Estimates, from a fitted model

For each compound: ML-estimated rigidity modulus [GPa]; ML-estimated highest phonon frequency [cm⁻¹]; ML-estimated bulk modulus B [GPa]
B11F17C4 is 7.6, 1649, 10
GdMgPO5 is 57, 1077, 110
Sb2Mn3 is 24.6, 210, 43
PrKZnAs2 [P3m1] is 27.3, 223, 45
Ti3Si0.58Ge0.42C2 is 135, 682, 170
Nb5Al3 [I4/mcm] is 84, 428, 170
Ni2GeB6O13 is 113, 1233, 200
NbFe2AsO8 is 49.2, 935, 120
Ca3Ge3B2O12 is 61, 1113, 130
BaSm2Al2O7 is 99, 730, 160
HfSe is 82, 207, 140
Ni4Sb10.69Sn1.31 is 40.4, 222, 90
Be0.8Co6.32Mo0.748In0.132 is 87, 391, 200
CaSiTe is 25.7, 403, 38
BaMoGe is 23.3, 273, 40
CaSiZn is 42.4, 322, 60